Machine-learning estimates (not calculations)

Q: What does ML-r2SCAN+rVV10 give for orthorhombic PbGa₂Se₂S₂ (Cccm)?
A: The Poisson's ratio ν is 0.272.